Approximate values from a learned model for real and hypothetical materials.

crystal & functional & remark & Young's modulus [GPa] \\
\hline
amorphous 61.6SiO2·25.8B2O3·12.6ZrO2 & ML-r2SCAN+rVV10 & a learned potential made the glass & 47.3 \\
a-In42Zr12P33Te13 & ML-r2SCAN+rVV10 & a learned potential made the glass & 52.7 \\
amorphous 35.8ZnO·34.7WO3·24.2SiO2·5.3Ga2O3 & ML-r2SCAN+rVV10 & a learned potential made the glass & 51.4 \\
amorphous Zn39W36Sn15Ge10 oxide & ML-r2SCAN+rVV10 & a learned potential made the glass & 62 \\